Rough figures, taken from calculations and perturbed at random

[approximate HSE06] α-quartz SiO2, vacancy-carbon pair (V_O–C_Si) (remark: C_Si–v_O(+2) may not be converged): pairing energy (Fermi level at the valence band maximum, positive if bound) = 2.94 eV